These calculated values have been blurred a little, so none is exact

* Al2O3 (R-3c), C migration by the interstitial mechanism, corundum, charge -2: approximate DFT-HSE06 Em (3D) 2.41 eV
* monoclinic hafnium(IV) oxide (#14), Si_Hf-Ta_Hf: approximate DFT-HSE06 (remark: some electrons of Si_Hf–Ta_Hf(-2) may be the host's own) trap level Et − Ev (-/2-) 5.2 eV